Machine-learning estimates, not calculations

According to ML-estimated HSE06, the As–Nb complex (As(Ge)–Nb(Ge)) in rutile germanium dioxide (remark: shallow levels aren't counted) has a (2+/0) transition level above the valence band of 3 eV.

According to ML-estimated HSE06, Lu on Ge's site next to O on Ge's site in diamond-cubic Ge [Fd-3m] (remark: shallow levels aren't counted) has a (+/0) donor level above the valence band of 0.36 eV.